Estimates for ideal, clean interfaces

Calculations on ZnAl2O4 (100) (Fd-3m) with a BaTiO3 (100) (P4mm) overlayer with ML-r2SCAN+rVV10 yield a work of separation of 2.37 J/m².

Calculations on ZnWO4 (010) (P2/c) with a TbTe (100) (Fm-3m) overlayer with ML-r2SCAN+rVV10 (remark: this method failed a lab check: work of separation) yield a work of separation of 0.96 J/m².

Calculations on TiS3 (001) (P21/m) with a Ge2ON2 (110) (Cmc21) overlayer with ML-r2SCAN+rVV10 yield a work of separation of 0.36 J/m².

With ML-r2SCAN+rVV10, we obtain for I4/mcm Cr5B3(112) on Fm-3m La(111) a work of separation of 3.53 J/m².